These calculated values have been blurred a little, so none is exact

Within approximate DFT-HSE06, the complex formed by a magnesium-for-indium substitution and an aluminum-for-indium substitution (MgIn–AlIn) in bixbyite indium oxide is found to have a complex binding energy for Al$_{\mathrm{In}}$[0] + Mg$_{\mathrm{In}}$[0] → (Al$_{\mathrm{In}}$-Mg$_{\mathrm{In}}$)[0] (energy cost of separating the pair) of -0.09 eV.

The complex formed by a carbon-for-oxygen substitution and a carbon-for-oxygen substitution (CO–CO) in ordered Hf$_{0.5}$Zr$_{0.5}$O$_{2}$ [Pc, #7] (an ordered alloy) was studied in approximate DFT-HSE06 (remark: the host may rearrange around C_O–C_O(+6); C_O–C_O(+6) may not be converged; a level of C_O–C_O may be missing), where its complex binding energy for C$_{\mathrm{O}}$[+3] + C$_{\mathrm{O}}$[+3] → (C$_{\mathrm{O}}$-C$_{\mathrm{O}}$)[+6] (energy cost of separating the pair) equals 1.97 eV.

C on Si's site next to interstitial H in 3C-SiC [F-43m] was studied in approximate DFT-HSE06, where its complex binding energy for C$_{\mathrm{Si}}$[0] + H$_{\mathrm{i}}$[+1] + e⁻ → (C$_{\mathrm{Si}}$-H$_{\mathrm{i}}$)[0] (energy cost of separating the pair) equals 2.32 eV.

Ca migration by the vacancy mechanism in GaSb [F-43m] (zinc-blende, on Ga's site, paired with a vacancy of Ga, charge -4) was studied in approximate DFT-r2SCAN (remark: The guest and the vacancy have formal charges of one sign, so they may repel, and be kept together only by the definition), where its migration barrier in all three dimensions equals 2.08 eV.

Within approximate DFT-r2SCAN, migration of the fluorine interstitial in zinc oxide [P6$_{3}$mc, #186] (wurtzite, singly negative) is found to have an energy barrier for migration within the (0 0 1) plane of 0.7 eV.

Migration of the potassium interstitial in aluminum arsenide [F$\bar{4}$3m, #216] (zinc-blende, singly positive) was studied in approximate DFT-HSE06, where its migration barrier in all three dimensions equals 1.09 eV.

Migration of the iron interstitial in titanium dioxide [P4$_{2}$/mnm, #136] (rutile, triply positive, unpaired electrons: 3) was studied in approximate DFT-r2SCAN (remark: The test that the top is a first-order saddle didn't settle; If the spin changes on the way, to 5 unpaired electrons, the barrier in r2SCAN could be as low as 0.20 eV; In HSE06 the form with 5 unpaired electrons is 0.30 eV lower, and its own barrier is 0.24 eV), where its migration barrier E$_{m}$ in the [0 0 1] direction equals 1.07 eV.

The complex formed by a nitrogen-for-oxygen substitution and a chlorine-for-oxygen substitution (NO–ClO) in alpha-alumina was studied in approximate DFT-HSE06, where its complex binding energy for neutral defects (energy cost of separating the pair) equals 5.58 eV.